Estimates, from a fitted model

# ML-estimated melting temperature [K]; ML-estimated highest zone-centre phonon frequency [meV]; ML-estimated bulk modulus K [GPa]; ML-estimated room-temperature thermal conductivity [W/(m K)]
Cd3S2F2 [I213] | 1213 46.0 71 1.25
Ir3Mn | 2280 26.0 273 41.6
RePrCs5I6Cl6 | 817 33.1 13.5 0.365
SnCdGeSe4 | 918 32.9 30.9 0.60
SnVSi | 1420 49.9 119 4.61
PtGaSi | 1177 39.3 156 23.6
DyCd2 | 1368 18.3 62 25.1
Rb2SeI6 | 686 23.2 13.6 0.458
CeI6Rb3 | 875 17.7 11.2 0.57
Cl10Hg3S2Zr2 | 675 52.4 18.8 0.52
TeBr4 | 451 28.1 10.4 0.54
CsH4F5 | 289 266 10.6 1.22
BiS3 | 867 56.8 29.2 1.45
LiLa3SiS7 | 1636 68.8 61 1.09
NCl5 | 221 152 7.8 1.33
TaEuO4 | 2200 98.8 170 4.46
V2Sc | 1597 37.6 105 14.7
Co9GdSi4C3 | 1663 86.7 200 7.5
MgYbLiF6 | 1338 74.2 72 3.20
OsSe | 1691 31.3 92 14.2
CoBr3 | 503 34.2 14.9 1.28
FeB2O4 | 1514 153 184 8.1
Au17Al2 | 1114 23.9 157 58
Cs3CeI6 [Fm-3m] | 934 16.8 10.8 0.495
Mg0.7Tm0.001Mo1.299O4 | 1496 105 139 5.5
CdSi0.95Ge0.05P2 | 1361 61.3 87 11.1
MoNF3 | 449 139 15.8 1.91
Br4MoO | 444 95.1 12.9 1.06
Sn3Be2Cl3F7 | 536 97.7 17.3 0.98
Rb3Sm2Te6Tm | 1526 18.7 28.2 1.15
Sm2Si3Se9 | 1213 58.6 33.9 1.04
AuNaP | 1005 44.5 45.7 1.83